Estimates, from a fitted model

For each compound: ML-estimated highest phonon frequency [cm^-1]; ML-estimated bulk modulus [GPa]; ML-estimated volume per atom [Å³]; ML-estimated thermal conductivity k [W/(m K)]
LuAlO4 880 203 10.5 4.49
LuAs2H9O11 2700 42.2 10.2 1.99
Cs3As2Cl9 [P-3m1] 330 13.0 31 0.476
Cs2Si2Rh 600 22.6 32 3.02
KAs2 290 18.2 31 1.18
Ca2FeWO6 800 150 11.7 2.44
Cs2KZr6MnN6 620 91 18.4 4.94
Cs4BeCl6 450 14.5 34 0.51
Ta1.0197Nb0.0103Se2 [P-6m2] 280 47.0 22 6.6
Sr2MnReO6 730 154 12.7 2.64
NdHSe 780 82 18.4 3.23
EuCoO3 630 177 10.8 5.9
KAgP2C2 1700 16.8 26 2.56
Sr5Ga3BrO9 740 88 16.4 1.94
Sn0.2Ge0.8 280 70 25 7.9
Li2Nb4O11 910 111 11.4 2.84
Ba4I6S 170 22.3 41 0.56
AgClN2 1400 21.5 18.2 0.68
K2PdI6 [Fm-3m] 200 14.7 38 0.66
VTlSi3O9 1200 61 14.3 2.13
InFeSiO5 990 154 11.5 5.7
MgCdBiS2Br3 330 28.8 27 0.65
Ba4Fe6O13 760 82 15.7 3.60
SrY2NiO5 770 138 13.0 2.83